{"compound": "RbSrSb", "space_group": "Pnma", "system": "(210) surface", "method": "ML-DFT-r2SCAN", "E_vac − E_VBM [eV]": 3.3}
{"compound": "(01-18) AgPt8Ba3 surface", "space_group": "R3m, rhombohedral", "method": "ML-RPBE", "adsorption energy of atomic oxygen at the GGA-RPBE level [eV]": 0.2}